Properties predicted by machine learning for possibly hypothetical materials (not first-principles results).

- HfCoNiIn (space group F-43m): ML-r²SCAN Drude plasma frequency 3.09 eV
- francium potassium bismuth chloride Fr2KBi2Cl9 (space group P-3m1): ML-r2SCAN+rVV10 electron effective mass 0.60 m₀
- intermetallic CoSr3Be4 (space group Im-3m): ML-r²SCAN incompressibility 32.0 GPa
- HoMg(111)/tetragonal HfO2(001) interface: ML-r2SCAN+rVV10 (remark: this method failed a lab check) work of separation 2.02 J/m²
- two-layer TaReS4 slab: ML-r2SCAN+rVV10 (remark: this method failed a lab check) work of separation 0.352 J/m²
- intermetallic La6RhZn (space group R-3m): ML-r²SCAN shear modulus 14.7 GPa
- intermetallic Rh2ZnIn (space group Fm-3m): ML-r²SCAN Drude plasma frequency 5.76 eV
- Y5GeNbO12 (space group P1): ML-r²SCAN incompressibility 144 GPa
- Ag2BaSiS4 (space group I222), Ge substituting for Si (Ge_Si), growth conditions most conducive to defect formation: ML-r2SCAN with HSE06 band edges (remark: further charges may be stable) defect formation energy with EF halfway between the VBM and CBM -0.12 eV
- titanium copper carbide Ti3CuC (space group Pm-3m): ML-HSE06 estimated E_gap 0.00 eV
- Be2MgSi2O7 (space group P213): ML-HSE06 estimated E_gap 7.20 eV
- intermetallic AgAuHg (space group Ama2), (001)-oriented surface: ML-RPBE adsorption energy of atomic oxygen at the GGA-RPBE level 2.39 eV